Machine-learning estimates, not calculations

crystal	symmetry	case	functional	result
wurtzite GaN	P63mc	complex of a B atom occupying a Ga site and substitutional Lu on the Ga sublattice	ML-estimated HSE06	binding energy (positive if they attract) (B_Ga(0) + Lu_Ga(0) → B_Ga–Lu_Ga(0)) 0.3 eV
diamond cubic Si	Fd-3m	Fe atom at an interstitial site paired with a Fe interstitial	surrogate HSE06	pair binding energy for a Fermi level at mid-gap 0.18 eV
α-Al2O3	-	nearest-neighbour configuration of the Zr-on-Al substitution and Mn at a site normally held by Al	surrogate HSE06	energy lowering upon pairing, Mn_Al(-2) + Zr_Al(-1) → Mn_Al–Zr_Al(-3) 0.48 eV
m-HfO2	-	interstitial Cu next to interstitial N	ML-estimated HSE06	binding energy of the +2 complex 0.48 eV
4H-SiC	P63mc	substitutional Zn on the C site directly beside C at an interstitial site	surrogate HSE06	binding energy of the -1 complex 2.19 eV